Task: estimate the ML-r²SCAN+rVV10 with HSE06 band edges result for P on La's site in LaP3Se6 (space group P21/m) (in the growth that favours it most) (remark: further charges may be stable).
Answer: formation energy for E_F in the middle of the band gap 0.58 eV

Q: What does ML-r²SCANh give for Li₂BaSrAsP (space group P3m1, trigonal) (remark: without LO-TO splitting)?
A: The highest phonon wavenumber at q = 0 (without LO–TO splitting) is 370 cm-1.

Q: What does ML-HSE06+SOC give for Hg0.375Mg0.625Se/GaAs0.6875P0.3125 on GaAs(001) (remark: this method failed a lab check)?
A: The valence band discontinuity ΔE_v (positive if higher in Hg₀.₃₇₅Mg₀.₆₂₅Se) is -0.72 eV.

Q: What does ML-r²SCAN with HSE06 band edges give for TiOs on Si(001), with segregated Ca (remark: this method failed a lab check)?
A: The φ_Bn is 0.24 eV.

Q: What does ML-r2SCAN give for Mg2HfO4 (space group Amm2)?
A: The shear modulus G is 75 GPa.

Q: What does ML-r2SCAN give for LiV₂B₁₇ (space group I-42m, tetragonal)?
A: The bulk modulus B is 204 GPa.

Task: estimate the ML-r²SCAN+U result for ZnTi₂O₄ (space group I4₁/a, tetragonal) (at a temperature of 300 K).
Answer: lattice thermal conductivity without isotope scattering 18.2 W/mK

Task: estimate the ML-r²SCAN with HSE06 band edges result for antisite sulfur on the magnesium sublattice in MgCaS₂ (space group Pna2₁, orthorhombic) (under the most favorable growth conditions for the defect) (remark: further charges may be stable).
Answer: formation energy for E_F in the middle of the band gap 1.80 eV

Q: What does ML-r2SCAN give for the (20-21) surface of Sc3In (space group P63/mmc)?
A: The surface energy σ is 1.25 J/m^2.

Task: estimate the ML-r²SCAN with HSE06 band edges result for antisite copper on the vanadium sublattice in CuZnV₂O₇ (space group Pmn2₁, orthorhombic) (under the most favorable growth conditions for the defect) (remark: further charges may be stable).
Answer: formation energy for E_F in the middle of the band gap 3.28 eV

Task: estimate the ML-HSE06 result for CsBaBiAtO₇ (space group Imma, orthorhombic).
Answer: estimated VBM–CBM gap 0.00 eV

Q: What does ML-HSE06+SOC give for the ZnₓCd₁₋ₓSe (x = 0.375)/InₓAl₁₋ₓAs (x = 0.625) interface, coherently strained to (001)-oriented InAs (remark: this method failed a lab check)?
A: The conduction band discontinuity ΔE_c (positive if higher in In₀.₆₂₅Al₀.₃₇₅As) is 0.07 eV.

Q: What does ML-r²SCAN+rVV10 with HSE06 band edges give for lead(001) deposited on zinc gallate (001)?
A: The φ_Bn is 0.70 eV.

Q: What does ML-PBEsol give for a (0001)-oriented MgAl₂ surface (space group P6/mmm, hexagonal)?
A: The surface energy σ is 0.87 J/m^2.

Task: estimate the ML-r²SCAN with HSE06 band edges result for lithium-site dysprosium in Li₅CoH₈ (space group Cmmm, orthorhombic) (remark: further charges may be stable; 4f levels left out).
Answer: trap level E_t − E_v (+/0) 3.28 eV

Task: estimate the ML-HSE06 result for a vacancy on the indium sublattice in LiInZrSe₃ (space group Cmcm, orthorhombic) (remark: further charges may be stable).
Answer: trap level E_t − E_v (0/−) 0.00 eV

Task: estimate the ML-GW (G₀W₀@r²SCAN) result for MgSc₂Si₃O₁₀ (space group P2₁/m, monoclinic).
Answer: estimated VBM–CBM gap 8.31 eV

Q: What does ML-r²SCAN+U give for LaCoO₃ (space group Pnma, orthorhombic)?
A: The average electron effective mass is 1.44 m₀.

Task: estimate the ML-r²SCAN+rVV10 result for amorphous Ta oxynitride with 14% N (remark: a learned potential made the glass).
Answer: modulus of elasticity 108 GPa

Task: estimate the ML-r2SCAN result for Gd3Si5 on GaP(110).
Answer: specific interfacial energy -0.11 J/m^2

Q: What does ML-r²SCAN+rVV10, quasi-harmonic to first order give for Sr₂Eu₂In₂N (space group I4₁/amd, tetragonal)?
A: The α_V/3 at 300 K (r2SCAN) is 13.9 ppm/°C.

Q: What does an ML model of the study of adsorption in HSE06 (starting from r²SCAN+rVV10's structures) give for a (31-1)-oriented Sc₃RhO₆ surface (space group C2/c, monoclinic)?
A: The HSE06 adsorption energy of H is -1.06 eV.

Q: What does ML-r2SCAN give for VRe3Pb4 (space group Pmma)?
A: The plasma frequency ω_p is 3.04 eV.

Q: What does an ML model of the study of adsorption in HSE06+D4 (starting from r²SCAN's structures) give for a (111)-oriented BaCa₂Zn surface (space group P4mm, tetragonal)?
A: The H adsorption energy (HSE06+D4) is -0.77 eV.